Neural-network predictions (not calculations).

formula & space group & system & theory & remark & result \\
\hline
SnSr2 & Pnma & Gd at the Sr position & ML-r2SCAN with HSE06 band edges & further charges may be stable; 4f levels left out & transition level above valence band (+1/0) 0.59 eV \\
MnTi2Y3Te2O16 & Cmmm & - & ML-r2SCAN and HSE06 & - & static dielectric constant 23.5 \\
copper(II) aluminate (101) & C2/m & from the bulk band edges & ML-HSE06 & - & ionization potential 7.38 eV \\
Au2Sn2Cd5Y2Se3S8 & Cmcm & - & ML-r2SCAN+rVV10 & - & hole mass 0.65 m_e \\